Calculated results with some random noise added

{"compound": "orthorhombic hafnia", "space_group": "Pca21", "system": "In_Hf", "method": "approximate HSE06", "remark": "the host may rearrange around In_Hf(+1)", "(0/+) defect level above the top of the valence band [eV]": -0.11}
{"compound": "corundum (aluminum oxide)", "system": "nearest-neighbor Cl_O–Ga_Al pair", "method": "approximate HSE06", "remark": "some electrons of Ga_Al(-2) may be the host's own", "binding energy of the complex for Cl_O⁺ + Ga_Al²⁻ → (Cl_O–Ga_Al)⁻ (positive if bound) [eV]": 1.71}